## KBaUS4 [I4mm]
ML-r2SCAN+U shifted to the HSE06 gap results
predicted absorption edge offset above Eg: 0.278 eV

## BaThV2O8 [I-4m2]
ML-r2SCAN shifted to the HSE06 gap results
predicted absorption edge offset above Eg: 0.289 eV

## Sr2YNbO6 [P21/c]
ML-r2SCAN shifted to the HSE06 gap results
predicted absorption edge offset above Eg: 0.214 eV

## Ga18H20N2Te2 [P-1]
ML-r2SCAN+rVV10 shifted to the HSE06 gap results
predicted absorption edge offset above Eg: 0.208 eV